Machine-learning estimates, not calculations

rhombohedral GaBO$_3$(10$\bar{1}$1) on cubic KBr(110) / surrogate r2SCAN+rVV10 / W$_{sep}$: 0.44 J m-2
C40 TaGe$_2$(10$\bar{1}$0) on orthorhombic ScGe$_2$(010) / surrogate r2SCAN+rVV10 / W$_{sep}$: 2.61 J m-2
hexagonal TiB$_2$(0001) on zircon-type NbBO$_4$(100) / surrogate r2SCAN+rVV10 (remark: this method failed a lab check: work of separation) / W$_{sep}$: 3.75 J m-2
bcc Na(100) on cubic BaNbO$_3$(100) / surrogate r2SCAN+rVV10 / W$_{sep}$: 0.99 J m-2